Approximate values from a learned model for materials that may not exist (not simulated directly).

Q: What does ML-HSE06 give for orthorhombic strontium iridium nitride SrIrN (Pnma, #62)?
A: The predicted band gap is 0.00 eV.

Task: estimate the ML-r²SCAN+rVV10 with HSE06 band edges result for a tetragonal MnIr(110) contact to FeN(10-10) [P6$_3$mc] (remark: this method failed a lab check).
Answer: barrier height Φ$_{Bn}$ 1.03 eV